These notes report only estimates from a machine-learned model of what the named methods would give, not calculations or measurements. Some random noise has been added.

[ML-HSE06] The binding energy (cost of moving the two defects far apart, all species neutral) for the first-neighbour pair formed by N at a site normally held by Ge and interstitial F in SiGe is about 2.9 eV.
Note that the ML-HSE06 binding energy (drop in energy from two distant neutral defects to one neutral pair) for the nearest-neighbour pair of the Nb interstitial and Si substituting for Zr in ZrO2 (P21/c) is about 2.96 eV.
With the ML-r2SCAN+rVV10 functional, the interfacial work of separation for Cu(111) on Mo2N(001) (anti-anatase structure) with an amount of S equivalent to 1/3 ML where the two meet (remark: this method has passed no lab check, and failed one on pairs that react) works out to about 1.19 J/m2.
Within ML-r2SCAN, the interface segregation energy (lowest-energy interface site minus semiconductor bulk site) for an interface between amorphous Si0.7Ge0.3O2 and Si(001) containing Fe at an interstitial site (remark: an idealized interface; a learned potential made the glass) comes to -0.1 eV.
What does ML-r2SCAN give for the segregation energy (energy change on moving the dopant from inside the semiconductor to its most stable interface site) of Te on a host lattice site at the interface between Y5Sn3 and Si(001) (remark: an idealized interface)? -2.4 eV.
Turning to TiN(001) on ilmenite-type MgTiO3(10-14) with 2.7 C atoms per square nanometre between them (remark: this method failed a lab check: a work of adhesion's change between two substrates), the ML-r2SCAN+rVV10 relaxed work of separation amounts to 1.3 J/m².
The ML-r2SCAN number for the segregation energy (dopant energy at the best interface site minus that inside the semiconductor) of the Zn interstitial at the Si(110) face beneath a layer of Nb (remark: an idealized interface) is -1.68 eV.
Property: relaxed adhesion energy (work per area to split the interface, minimized over which surface keeps the impurity); system: Pt(001) in contact with WO3(010) (monoclinic tungsten trioxide structure) across an interface containing 12.6 atoms of Zr per square nanometre (remark: this method failed a lab check: a work of adhesion's change between two substrates); ML-r2SCAN+rVV10 value: 3.53 J/m2.
This section concerns Bi on the Si sublattice where Zr2Cu meets Si(001) (remark: an idealized interface), whose dopant segregation energy (positive if the dopant prefers the semiconductor interior to every interface site) in ML-r2SCAN is -1.45 eV.
In ML-r2SCAN+rVV10, the film-substrate work of separation (including relaxation, with the impurity remaining on the surface where it is more stable) associated with Ag(111) on MgAl2O4(001) (spinel structure) with O at 1/4 monolayer coverage between them (remark: this method failed a lab check: a work of adhesion's change between two substrates) is 1.00 J/m2.
We consider the first-neighbour pair formed by one As atom in place of a host Sb atom and an interstitial Hf atom in GaSb (F-43m), for which the ML-HSE06 complex binding energy (sum of the two neutral formation energies minus that of the neutral pair) is 0.50 eV.
The ML-r2SCAN prediction for the work of separation of CuAu(101) on ZnF2(110) (rutile structure) with 11.3 atoms of B per square nanometre between them (remark: not checked against measurements) is 0.1 J/m2.
For CuPd(110) on bixbyite-type In2O3(110) with a sheet density of 8.3e14 N atoms per cm² between them (remark: this method failed a lab check: a work of adhesion's change between two substrates), the work of separation after relaxation expected from ML-r2SCAN+rVV10 is 0.51 J/m2.
Note that the ML-HSE06 binding energy (energy released when two neutral defects form a neutral pair) for substitutional Li on the Ge site next to a single Cl atom replacing Ge in Ge (Fd-3m) is about 2.95 eV.
ML-r2SCAN puts the bulk-to-interface transfer energy (dopant energy at the best interface site minus that in the semiconductor) for the NiSi2/Ge(111) heterointerface hosting C substituting for Ge (remark: an idealized interface) at 0.8 eV.
As for the 1NN complex of substitutional Pt on the Mo site with one Br atom in place of a host Se atom in monolayer MoSe2 (remark: all defects neutral), the binding energy with ML-HSE06 comes out at 2.21 eV.
The ML-r2SCAN number for the interfacial dopant segregation energy of an extra Cr atom between lattice sites where amorphous La0.8Si0.2O1.6 meets Si(001) (remark: an idealized interface; a learned potential made the glass) is -0.8 eV.
